Machine-learning estimates for materials that may not exist.

| Formula | Symmetry | Case | Functional | Remark | Result |
|---|---|---|---|---|---|
| hexagonal CdSe(0001)A covered by orthorhombic CrB(111) | - | - | ML-r2SCAN+rVV10 | this method failed a lab check | W_sep 1.13 J/m2 |
| ZnGeO3 (zinc metagermanate) | Pmma, no. 51 | Zn–Ge antisite pair, charge: 0 | ML-r2SCAN+rVV10 | - | defect formation energy E_form of a closely spaced antisite pair 1.59 eV |
| CaAg4Si2 | Cmmm, no. 65 | - | ML-r²SCAN | - | free-carrier plasma frequency 6.03 eV |
| Sc2HfO4S(10-17) slab | R-3m, no. 166 | from the bulk band edges | ML-r²SCAN | - | valence band maximum below the vacuum level 5.87 eV |
| NaMgP | P4/nmm, no. 129 | Mg self-interstitial | ML-r2SCAN with HSE06 band edges | further charges may be stable | transition level ε(1+/0) measured from the VBM 2.19 eV |
| CsSiGeS4 | R-3m, no. 166 | - | ML-r²SCAN | - | E_f -0.84 eV atom⁻¹ |
| interface between Cr3Si and AlGaAs2(110) | - | - | ML-r²SCAN | - | interface energy E_int 2.14 J/m2 |
| Ta3Nb2 | Im-3m | (211) surface | ML-r²SCAN | - | work function φ 3.94 eV |
| In0.3125Ga0.6875As/AlAs0.1875P0.8125 heterojunction (substrate: AlP0.8125Sb0.1875(001)) | - | - | ML-HSE06+SOC | this method failed a lab check | band offset VBM(first layer) − VBM(second layer) 1.08 eV |
| interface between Zr and InAlAs2(001) | - | - | ML-r²SCAN | - | interface energy E_int -1.21 J/m2 |
| MgCd4S5 | I-4 | Ni on Mg's site | ML-r2SCAN+rVV10 with HSE06 band edges | further charges may be stable | transition level ε(1+/0) measured from the VBM 0.52 eV |
| BiOs3Te3(30-31) slab | P63/m, no. 176 | - | ML-r²SCAN | - | surface energy 0.51 J/m2 |
| Nb(110) on top of MgWO4(010) (wolframite structure) | - | - | ML-r2SCAN+rVV10 with HSE06 band edges | - | electron barrier height 0.51 eV |
| C2H8N8O6 | P-1, no. 2 | - | ML-r2SCAN+rVV10 | - | effective mass of holes 8.1 m_0 |
| orthorhombic SnWO4(010) covered by cubic ZrRu(110) | - | - | ML-r2SCAN+rVV10 with HSE06 band edges | this method failed a lab check | electron barrier height 0.07 eV |
| In0.875Ga0.125As0.5625P0.4375/In0.5Al0.1875Ga0.3125As heterojunction (substrate: GaP(001)) | - | - | ML-HSE06+SOC | this method failed a lab check | band offset VBM(first layer) − VBM(second layer) -0.01 eV |
| hexagonal BaAgSb(11-20) covered by tetragonal AgAuF4(112), fit 2 | - | - | ML-r2SCAN+rVV10 | this method failed a lab check | W_sep 1.94 J/m2 |
| F-43m ScAuSn(110) on Fm-3m PbS(100), fit 2 | - | - | ML-r2SCAN+rVV10 with HSE06 band edges | - | band offset VBM(film) − VBM(substrate) 0.83 eV |
| KAgHfF6 | P312, no. 149 | - | ML-r²SCAN | - | total (electronic + ionic) dielectric constant 5.97 |
| C solute in Al at 500 K | - | - | ML-r²SCAN | - | grain boundary segregation free energy -0.49 eV |
| RhBe2Al(111) slab | Fm-3m, no. 225 | - | ML-r²SCAN | - | surface energy 1.53 J/m2 |
| Zn4V2O9 | P-3c1 | - | ML-r2SCAN, quasi-harmonic to first order | - | direction-averaged linear expansion coefficient αL(300 K) computed with the r2SCAN functional 11.5 ppm/K |
| RbGaH3 | P21/c | (001) surface, from the bulk band edges | ML-r²SCAN | - | valence band maximum below the vacuum level 4.91 eV |
| I4/mmm CaO2(001) on Cmcm CaSO4(100) | - | - | ML-r2SCAN+rVV10 with HSE06 band edges | - | band offset VBM(film) − VBM(substrate) 2.11 eV |
| Ag2VO2(AsO4) | P-1, no. 2 | (111) surface plane | ML-r²SCAN | - | surface energy 0.41 J/m2 |
| interface between GdB2 and AlGaN2(10-10) | - | - | ML-r2SCAN with HSE06 band edges | this method failed a lab check; 4f levels left out | electron barrier height 1.62 eV |
| interface between Ti3Tc and amorphous HfSiO4, with 2 interfacial O atoms per nm² | - | - | ML-r²SCAN | a learned potential made the glass | unrelaxed W_sep 2.67 J/m2 |
| a-Ga29Sb9Si27Te26Ge9 | - | - | an ML model of a learned potential | - | density ρ 4.81 g/cm³ |
| CuVO4 | Imma | - | ML-r2SCAN and r2SCAN+rVV10 | - | optical permittivity ε_opt 8.7 |
| Fm-3m Pd(110) on R-3m CuCrO2(11-20), fit 3 | - | - | ML-r2SCAN+rVV10 with HSE06 band edges | this method failed a lab check | electron barrier height 2.04 eV |
| Li2CuIn | F-43m, no. 216 | - | ML-r²SCAN | - | free-carrier plasma frequency 7.81 eV |
| SrSi (strontium monosilicide) | Cmcm, no. 63 | - | ML-r²SCAN | - | bulk resistivity at room temperature 41.1 micro-ohm cm |